Approximate values: calculated results with some random noise added.

Going by approximate HSE06, the E_rel (Ga site, GaAs atomic layer 2, main interface site = 0) for Mg incorporated on Ga or In sites at the In0.5Ga0.5P/GaAs(001) heterojunction interface (1.56·10¹⁴ at./cm²) should be 0.08 eV.
Within the approximate HSE06 approximation, the relative energy (N site in bulk-like AlN vs. main interface site) for Te in place of N at the interface of AlN on GaN(0001) (2.85×10¹⁴ per cm²) takes the value 1.1 eV.
For Cd incorporated on Ga or In sites at the In0.25Ga0.75N/GaN(0001) heterojunction interface (2.85·10¹⁴ at./cm²) (remark: a nearly equal site gives another shift), we find the approximate r2SCAN relative energy (Ga site in bulk-like GaN vs. main interface site) to be about 0.2 eV.
Result for Pb substituting for Ge or Si at the Si0.75Ge0.25/Si(110) heterointerface (1.19·10¹⁴ at./cm²) (remark: the alloy is an ordered stand-in), approximate r2SCAN level, ΔE vs. main interface site (Si site, Si interior): -0.03 eV.
The entry for substitutional Mg on Ge or Si sites at the Si0.5Ge0.5/Ge(001) interface (1.55·10¹⁴ at./cm²) (remark: the alloy is an ordered stand-in) records the approximate r2SCAN relative energy (Si site in bulk-like Si0.5Ge0.5 vs. main interface site) as 0.35 eV.
The relative energy (Si site in bulk-like Si0.5Ge0.5 vs. main interface site) obtained with approximate r2SCAN for Mg substituting for Ge or Si at the Si0.5Ge0.5/Si(111) heterointerface (1.95·10¹⁴ at./cm²) (remark: the alloy is an ordered stand-in) is about -0.07 eV.
At the approximate r2SCAN level, the E_rel (N site, GaN atomic layer 2, main interface site = 0) for substitutional As on the N site at the Al0.25Ga0.75N/GaN(0001) interface (2.85·10¹⁴ at./cm²) is about 0.0 eV.
In the approximate HSE06 description of H as an interstitial at the interface of In0.5Al0.5P on In0.5Ga0.5P(001) (1.55×10¹⁴ per cm²), the energy difference, bulk interstitial in In0.5Ga0.5P minus principal interface site is about -0.08 eV.
We report the approximate r2SCAN energy of an interstitial at the interface relative to the main interface site for Na as an interstitial at the interface of Si0.5Ge0.5 on Ge(001) (1.55×10¹⁴ per cm²) (remark: the alloy is an ordered stand-in) as about 0.0 eV.
Note that the approximate HSE06 relative energy (As site in bulk-like In0.5Al0.5As vs. main interface site) for N in place of As at the interface of In0.5Al0.5As on In0.5Ga0.5As(001) (1.44×10¹⁴ per cm²) is about -0.05 eV.
The approximate HSE06 number for the relative energy (N site in bulk-like In0.25Ga0.75N vs. main interface site) of substitutional Se on the N site at the In0.25Ga0.75N/GaN(0001) interface (2.85·10¹⁴ at./cm²) is about 0.14 eV.
Using approximate HSE06, we find that the E_rel (Si site, Si0.5Ge0.5 atomic layer 2, main interface site = 0) for Be substituting for Ge or Si at the Si0.5Ge0.5/Si(110) heterointerface (1.19·10¹⁴ at./cm²) (remark: the alloy is an ordered stand-in) is about 0.00 eV.
[approximate r2SCAN] The energy for Si-site substitution in the second atomic layer of Si with respect to the main interfacial site for Te substituting for Ge or Si at the Ge/Si(111) heterointerface (1.95·10¹⁴ at./cm²) is -0.07 eV.
Within approximate HSE06, the ΔE vs. main interface site (Ge site, Ge interior) for Mg substituting for Ge at the interface between GaAs and the Ge(110) substrate (1.46·10¹⁴ at./cm²) comes to about 0.47 eV.
At the approximate HSE06 level, the relative energy (Si site in bulk-like Si0.75Ge0.25 vs. main interface site) for Mg substituting for Ge or Si at the Si0.75Ge0.25/Si(001) heterointerface (1.69·10¹⁴ at./cm²) (remark: the alloy is an ordered stand-in) is -0.04 eV.
